Machine-learning estimates, not calculations

film of V₂AlC(0001) (P6₃/mmc) on Mg₂SiO₄(100) (Pnma) by estimated r2SCAN+rVV10 (remark: this method failed a lab check: work of separation) → work of separation 1.6 J/m²
film of YRh₂(100) (Fd3̄m) on CrB₄(101) (Pnnm) by estimated r2SCAN+rVV10 → work of separation 3.77 J/m²
film of SrMg(110) (Pm3̄m) on GdAlO₃(001) (Pnma) by estimated r2SCAN+rVV10 (remark: this method failed a lab check: work of separation) → work of separation 1.02 J/m²
film of Mo(100) (Im3̄m) on CsS(011) (Immm) by estimated r2SCAN+rVV10 (remark: this method failed a lab check: work of separation) → work of separation 1.81 J/m²
Fm-3m Co(111) on Pm-3m YPt3(111) by estimated r2SCAN+rVV10 → work of separation 3.41 J/m²
film of Ag(111) (Fm3̄m) on AuZn(111) (Pm3̄m) by estimated r2SCAN+rVV10 → work of separation 2.07 J/m²
Pb(001)/CeO₂(110) interface by estimated r2SCAN+rVV10 (remark: this method failed a lab check: a work of adhesion's change between two substrates) → work of separation 0.8 J/m²
film of Nb₂GaC(0001) (P6₃/mmc) on SiC(110) (F4̄3m) by estimated r2SCAN+rVV10 (remark: this method failed a lab check: work of separation) → work of separation 4.32 J/m²
Na(110)/Nb₂O₅(111) interface by estimated r2SCAN+rVV10 (remark: this method failed a lab check: a work of adhesion's change between two substrates) → work of separation 1.34 J/m²
film of Ti₂GaN(0001) (P6₃/mmc) on Mo₂N(100) (I4₁/amd) by estimated r2SCAN+rVV10 → work of separation 4.73 J/m²
film of ScNi₂(110) (Fd3̄m) on Pd(110) (Fm3̄m) by estimated r2SCAN+rVV10 → work of separation 4.98 J/m²
film of Sn(110) (I4₁/amd) on ZrAl₃(001) (I4/mmm) by estimated r2SCAN+rVV10 → work of separation 1.74 J/m²
film of SiGe(110) (F4̄3m) on Au₂O₃(010) (Fdd2) by estimated r2SCAN+rVV10 → work of separation 3.91 J/m²
film of CoGe(110) (C2/m) on Cu₂ZnSiS₄(010) (Pmn2₁) by estimated r2SCAN+rVV10 (remark: this method failed a lab check: work of separation) → work of separation 1.22 J/m²
film of LaH₂(111) (Fm3̄m) on V₃Sn(100) (Pm3̄n) by estimated r2SCAN+rVV10 → work of separation 2.15 J/m²
film of Cr₃C₂(100) (Pnma) on Sr₂Ta₂O₇(010) (Cmcm) by estimated r2SCAN+rVV10 (remark: this method failed a lab check: work of separation) → work of separation 1.94 J/m²